A fitted model's guesses for known or invented materials

ML-DFT (r2SCAN) gives Cs5Dy3Sb6Pb2Se18 (No. 2) a r2SCAN electronic dielectric constant of 7.63.
ML-DFT (r2SCAN) gives Sc5Si2Sb (I4/mcm) an electron-phonon resistivity at 300 K of 93 uOhm cm.
ML-GW (G₀W₀@r²SCAN) predicts that LaSc2AlO6 (No. 2) has an estimated band gap of 6.64 eV.
ML-r²SCAN+rVV10 gives melt-quenched amorphous Bi0.56Ti0.23B0.21O1.62 (remark: a learned potential made the glass) a gravimetric density of 6.92 g/cc.
ML-DFT (r2SCAN) predicts that the (2-1-11) surface of Hf3Se (P-3) has a surface energy per unit area of 1.44 J m⁻².
ML-DFT (r2SCAN) gives AcB3O6 (No. 5) a hole mass of 2.33 m0.
ML-DFT (r2SCAN) gives YV3Ga4Pd13 (No. 87) an electron-phonon resistivity at 300 K of 68 uOhm cm.
ML-DFT (r2SCAN) gives the (010) surface of AgTaP2O6(P2O7) (P212121) an E_vac − E_VBM of 7.75 eV.
ML-hybrid DFT (HSE06) gives CePtBS5 (No. 144) an ε_∞ of 7.86.
ML-r²SCAN+rVV10 with HSE06 band edges predicts that tetragonal MnIr(101) on trigonal La2O2S(0001) (remark: this method failed a lab check) has an n-type SBH of 1.49 eV.
ML-DFT (r2SCAN) gives Tb4PdAl (No. 216) a formation energy of -0.52 eV atom⁻¹.
ML-DFT (r2SCAN) predicts that bixbyite-type samarium oxide has a static dielectric constant ε_0 of 13.6.
ML-HSE06 + SOC gives the Ga0.6875In0.3125As–GaSb0.4375As0.5625 heterointerface on GaAs(001) (remark: this method failed a lab check) a CBO (second layer − the first layer) of 0.45 eV.
ML-r²SCAN+rVV10 gives Co(0001) on an Al-terminated AlB2(10−14) substrate (remark: this method failed a lab check) an interface separation energy of 3.39 J m⁻².
ML-r²SCAN+U predicts that ZnPt3O6 (P4/mbm) has a CBM effective mass of 2.03 m0.
ML-r²SCAN+rVV10 with HSE06 band edges predicts that SiO2(001) [P4_12_12]/orthorhombic CoAsS(010) has a VBO (film − the substrate) of -2.86 eV.
ML-hybrid DFT (HSE06) gives Zn3Be2O5 (Pna21) an ε_∞ of 3.40.
ML-r²SCAN+rVV10 predicts that Li3(NH3)12AsSe4 (I-43m) has a CBM effective mass of 0.66 m0.
ML-r²SCAN+rVV10 gives amorphous As42Ga14Se44 (remark: a learned potential made the glass) an E of 23.7 GPa.
ML-DFT (r2SCAN) predicts that a stack with a mixed oxide of tungsten (75%) and thorium (25%) between amorphous SiO2 and amorphous HfO2 (remark: a learned potential made the glass; this method failed a lab check; the HfO2 is largely crystalline) has a change in threshold voltage of -0.235 V.
ML-r²SCAN+U gives Na3Ni2WO6 (C2/m) a hole mass of 10.9 m0.
ML-r²SCAN+rVV10 with HSE06 band edges gives monoclinic Zn3Mo2O9(001)/cubic GaAs(110), fit 3 a VBO (film − the substrate) of -2.69 eV.
ML-DFT (r2SCAN) gives melt-quenched amorphous Zr0.41Hf0.36Al0.23O1.89 (remark: a learned potential made the glass) a static dielectric constant ε_0 of 18.8.
ML-DFT (r2SCAN) gives Rh6AgPd5 (100) (No. 65) an electron work function of 4.84 eV.